Machine-learning estimates, not calculations

| Crystal | Method | W$_{sep}$ [J m-2] |
|---|---|---|
| PtF$_4$(110) [Fdd2]/WS$_2$(0001) [P6$_3$/mmc] stack | ML-estimated r2SCAN+rVV10 | 0.32 |